| compound | symmetry | system | theory | remark | result |
|---|---|---|---|---|---|
| P-6m2 WC(10-10) on Ia-3 Y2O3(110), fit 2 | - | - | ML-r²SCAN+rVV10 with HSE06 band edges | this method failed a lab check | electron barrier 2.35 eV |
| NiB/Si (110), with interfacial Sc | - | - | ML-r²SCAN with HSE06 band edges | this method failed a lab check | electron barrier 0.39 eV |
| triclinic Hf7O8 (hafnium oxide) | No. 2 | (212) slab | an ML model of the study of adsorption in HSE06 (starting from r²SCAN's structures) | - | adsorption energy of H by HSE06 -0.81 eV |
| Lu(HNiS2)3 | R3m | - | ML-r2SCAN | - | estimated band gap 0.53 eV |
| KYS2 (0001) grown on TlAgTe (100) | - | - | ML-r²SCAN+rVV10 with HSE06 band edges | - | valence offset (film less substrate) -1.14 eV |
| monoclinic AgGe13Si17P | No. 6 | - | ML-r2SCAN | - | estimated band gap 0.00 eV |
| amorphous Al63P29Si8 oxide | - | - | ML-r2SCAN | a learned potential made the glass | static dielectric constant 5.91 |
| a-Si0.68La0.26Ge0.06O0.559N0.874 | - | - | ML-r²SCAN with HSE06's shift | a learned potential made the glass; this method failed a lab check | estimated Tauc gap 4.28 eV |
| ScGa3O6 | R-3 | - | ML-HSE06 with spin-orbit coupling where it matters, over all directions | - | electron effective mass 0.35 m_e |
| tetragonal Sc5Zn5Sb8TeSe | No. 139 | (112) slab | ML-r²SCAN+rVV10 | - | work function 4.41 eV |
| cubic La9Sc3H12N16 | No. 225 | - | ML-r2SCAN | - | electronic permittivity 6.36 |
| Sc dissolved in Ni at 650 K | - | - | ML-r2SCAN | - | free energy of segregation to grain boundaries -0.93 eV |
| tetragonal LaSbTe | No. 129 | - | ML-r2SCAN | - | plasma frequency 4.06 eV |
| triclinic C16H8Cl2N6HfO4 | No. 2 | - | ML-r²SCAN+rVV10 | - | electron effective mass 5.7 m_e |
| rhombohedral Ni-Cu-Ga compound Ni2Cu3Ga3 | No. 166 | - | ML-r2SCAN | - | formation energy -0.19 eV/atom |
| cubic Ta-Ti-Co-Ir compound TaTiCo5Ir2 | No. 215 | - | ML-r2SCAN | - | formation energy -0.29 eV/atom |